Estimates from a network trained on simulations for possibly hypothetical materials.

Calculations on the Ta-Mo-Cr compound Ta6Mo5Cr (space group R-3, #148) with ML-r2SCAN yield a shear elastic modulus of 84 GPa.

With ML-r2SCAN, we obtain for the Zr-Ti-Ni-Sn compound ZrTiNi2Sn2 (space group Pm, #6) a shear elastic modulus of 76 GPa.

With ML-r²SCAN+rVV10, we obtain for Rb4CuAgAs2 (rubidium copper silver arsenide) (space group C2/m, #12) a shear elastic modulus of 10 GPa.

With ML-r2SCAN, we obtain for the Pt-Hg-Bi compound Pt3Hg2Bi2 (space group Cmcm, #63) a shear elastic modulus of 20 GPa.